- Ba3CaLu8O16 (P2, No. 3): ML-r2SCAN meta-GGA static ε_r 17.9
- copper tungsten sulfide (Cu2WS4) (I-42m, No. 121), Mg replacing Cu: ML-HSE06 hybrid DFT (remark: further charges may be stable) (+/0) donor level above the valence band 1.48 eV
- bismuth indate (BiInO3) (Ama2, No. 40): ML-r²SCAN and r²SCAN+rVV10 high-frequency relative permittivity 5.19
- CoLaB glass (atomic ratio Co:La:B = 87:5:8): ML-r2SCAN meta-GGA (remark: a learned potential made the glass; the modulus is about 15% above a fully relaxed glass's) elastic modulus 132 GPa
- Mn2CN (P4/mmm), (001) surface: ML-RPBE DFT (RPBE) adsorption energy for Cl* -0.62 eV
- Cs2CdSiO4 (Pca2_1, No. 29), (010) surface plane: ML-r2SCAN meta-GGA surface energy per unit area 0.30 J/m²
- InP/In0.9375Ga0.0625As heterostructure, pseudomorphic on InP(110): ML-HSE06+SOC (remark: this method failed a lab check) conduction-band edge of In0.9375Ga0.0625As above that of InP -0.40 eV
- Sc2TiCo9 (R-3m): ML-r2SCAN meta-GGA predicted electronic band gap 0.00 eV
- amorphous Se oxynitride with 20% N: ML-r2SCAN meta-GGA (remark: a learned potential made the glass) formation energy -1.21 eV atom⁻¹
- rhombohedral CrI3(0001)/cubic Xe(110) heterojunction: ML-r²SCAN+rVV10 with HSE06 band edges valence-band edge of CrI3 above that of Xe 1.96 eV
- BiTa3O9 (Pnma), Bi and Ta on each other's sites, charge: 0: ML-r2SCAN meta-GGA energy cost of swapping two nearby atoms 3.25 eV
- GaSeS glass (atomic ratio Ga:Se:S = 21:2:77): ML-r²SCAN+rVV10 (remark: a learned potential made the glass) mass density 2.65 g/cm^3
- Bi3PtO7 (C222_1, No. 20), (110) surface plane: an ML model of the study of adsorption in HSE06+D4 (starting from r²SCAN's structures) hydrogen adsorption energy E_ads at the HSE06-D4 level -1.97 eV
- C4N4Te (P2_12_12_1, No. 19), (100) surface plane: ML-r²SCAN+rVV10 surface energy per unit area 0.18 J/m²
- LiCd2GaSe2S2 (Cm, No. 8), neutral Se vacancy, Se-rich: ML-r²SCAN+rVV10 E_f 2.23 eV
- Hf2N2Po (P3_112, No. 151): ML-r2SCAN meta-GGA predicted electronic band gap 0.39 eV
- silver gallium ditelluride (AgGaTe2) (I4/mcm, No. 140), (110) surface plane, from the bulk band edges: ML-r²SCAN+rVV10 IP 4.70 eV
- ScZn2GeF9 (C2, No. 5), interstitial H: ML-r²SCAN with HSE06 band edges (remark: further charges may be stable) (+/0) donor level above the valence band 3.47 eV
- Cs2Ba2In5B4N5 (P-6m2, No. 187): ML-r²SCAN+rVV10 formation enthalpy -0.93 eV atom⁻¹
- BeSiP2 (P-4m2, No. 115): ML-HSE06 hybrid DFT predicted electronic band gap 1.53 eV
- rhombohedral Bi2Se3(0001)/cubic BaSnO3(110) heterojunction: ML-r²SCAN+rVV10 with HSE06 band edges valence-band edge of Bi2Se3 above that of BaSnO3 1.72 eV
- P-3m1 Cs2PtC2(11-20) on Cmcm MgTi2O5(110): ML-r²SCAN+rVV10 with HSE06 band edges valence-band edge of Cs2PtC2 above that of MgTi2O5 3.61 eV
- CuIn3As2Se2 (P-4m2, No. 115), (001) surface plane: ML-r2SCAN meta-GGA meta-GGA (r2SCAN) adsorption energy for *N 2.43 eV
- C12H16CaCl12O16Rb2 (C2/m, No. 12): ML-r²SCAN+rVV10 electron effective mass m* 7.8 m_e